1. VRh3/AlN(10-10) metal-semiconductor junction: ML-r2SCAN interface energy E_int 2.5 J/m²
2. HfAl3/Si(001) metal-semiconductor junction, with interfacial Sn: ML-r2SCAN interface energy E_int 1.2 J/m²
3. PtGa2/Si(001) metal-semiconductor junction, with interfacial Ga: ML-r2SCAN interface energy E_int 0.7 J/m²
4. Hf4CuSi4/InAs(110) metal-semiconductor junction: ML-r2SCAN interface energy E_int 0.7 J/m²
5. ZrW2/ZnS(001) metal-semiconductor junction: ML-r2SCAN interface energy E_int 0.2 J/m²
6. NbRh on ZnO(000-1): ML-r2SCAN interface energy E_int -1.1 J/m²
7. Hf5Si3/Si(111) metal-semiconductor junction: ML-r2SCAN interface energy E_int 1.0 J/m²
8. NbPt2 on InAlAs2(110): ML-r2SCAN interface energy E_int 0.8 J/m²
9. Nb3Te4/Si(001) metal-semiconductor junction: ML-r2SCAN interface energy E_int 1.0 J/m²
10. Mn3Si/Ge(110) metal-semiconductor junction: ML-r2SCAN interface energy E_int 1.9 J/m²
11. WNi4/O-terminated diamond(110) metal-semiconductor junction: ML-r2SCAN interface energy E_int 0.7 J/m²
12. ErAu2/Ge(001) metal-semiconductor junction: ML-r2SCAN interface energy E_int 0.6 J/m²